Compound & Symmetry & Method & Abbe's number \\
\hline
monoclinic F2H12N11O4 & C2 & ML-r²SCAN+rVV10 shifted to the HSE06 gap & 34.9 \\
Na2PbCaCl6 & R3 & ML-r²SCAN shifted to the HSE06 gap + SOC & 23.5 \\
monoclinic BiFMoS4 & P2_1/c & ML-r²SCAN shifted to the HSE06 gap + SOC & 5.66 \\
orthorhombic K2LiNaSe2 & Ibam & ML-r²SCAN+rVV10 shifted to the HSE06 gap & 14.3 \\